# Output of a DFT surrogate

ML-r2SCAN+rVV10 with HSE06 band edges predicts that the Ni(111)–Zr-terminated CaZrO₃(010) (orthorhombic perovskite structure) interface has a φBn of 2.45 eV.
ML-r2SCAN+rVV10 with HSE06 band edges predicts that Ga(010) on Al2O3(100) (β-gallia structure) has a φBn of 3.32 eV.